crystal, symmetry, case, method, work function [eV]
CaLaNi2O6, Pmn21, (010) surface, ML-r2SCAN meta-GGA, 6.0